ML estimates for known or invented materials (not simulated directly).

When Ra2FeNbO6 [Fm-3m] is calculated with ML-r2SCAN+U, the hole effective mass is 1.62 m_e.